- PbHfO₃/SrSn₀.₂₅Hf₀.₇₅O₃ heterojunction, pseudomorphic on KTaO₃(001): an ML model of a dielectric-dependent hybrid + SOC (remark: this method failed a lab check) valence band offset (PbHfO₃ relative to SrHf₀.₇₅Sn₀.₂₅O₃) 1.3 eV
- tetragonal ThZnC(001) (P4/nmm, No. 129): ML-DFT (r2SCAN) specific surface energy 1.0 J m⁻²
- triclinic KAgZn₂Si₂O₆(OH)₂(001) (P1, No. 1): ML-r2SCAN+D4 specific surface energy 0.5 J m⁻²
- hexagonal Ru (P6₃/mmc, No. 194), V_Ru[0], in the ruthenium-rich limit: ML-DFT (r2SCAN) formation enthalpy 2.7 eV
- SrSbO2I (Cmcm), (010) surface, from the bulk band edges: ML-DFT (r2SCAN) IP 6.2 eV
- Pt(001)/CaTiO₃(001) interface: ML-r2SCAN+rVV10 with HSE06 band edges n-type SBH 0.8 eV
- monoclinic Zn₃Ga₂Ag₅Au₂₀ (P2/m, No. 10): ML-DFT (r2SCAN) predicted energy band gap 0.0 eV
- tetragonal CoFeRhS₄(110) (P4₁22, No. 91): ML-DFT (r2SCAN) specific surface energy 0.9 J m⁻²